Machine-learning estimates, not calculations

Pnma PdGe(011) on I4/mcm W2B(101) by ML-r2SCAN+rVV10 -> work of separation 3.5 J/m²
VRh3 (111) (Pm-3m) on a Rb2S (111) (Fm-3m) substrate by ML-r2SCAN+rVV10 (remark: this method failed a lab check: work of separation) -> work of separation 0.5 J/m²
Cmcm YGe(001) on Fm-3m PbS(100) by ML-r2SCAN+rVV10 (remark: this method failed a lab check: work of separation) -> work of separation 1.2 J/m²
NbN (100) (Fm-3m) on a SrCN2 (01-12) (R-3m) substrate by ML-r2SCAN+rVV10 (remark: this method failed a lab check: work of separation) -> work of separation 1 J/m²
I4/m Ti5Te4(110) on I4/mmm Gd2BiO2(101) by ML-r2SCAN+rVV10 -> work of separation 1.4 J/m²
Hf3AlN (001) (Cmcm) on a LaCu2 (10-11) (P6/mmm) substrate by ML-r2SCAN+rVV10 -> work of separation 2.6 J/m²
Pmmn Ag3Sn(001) on Cmcm Hf3AlN(001) by ML-r2SCAN+rVV10 -> work of separation 2.3 J/m²
P63/mmc Ta2GaC(0001) on P21/c Pd7Se2(10-1) by ML-r2SCAN+rVV10 -> work of separation 4.7 J/m²
Zr2Si (101) (I4/mcm) on a Sr2TiO4 (110) (I4/mmm) substrate by ML-r2SCAN+rVV10 (remark: this method failed a lab check: work of separation) -> work of separation 1.7 J/m²
TiSi2 (021) (Cmcm) on an Os (0001) (P63/mmc) substrate by ML-r2SCAN+rVV10 -> work of separation 4.5 J/m²
P42/mnm GeO2(110) on P42/mnm TiO2(100) by ML-r2SCAN+rVV10 -> work of separation 0.5 J/m²
P63/mmc Ru(10-10) on Fd-3m NdMg2(110) by ML-r2SCAN+rVV10 -> work of separation 3.7 J/m²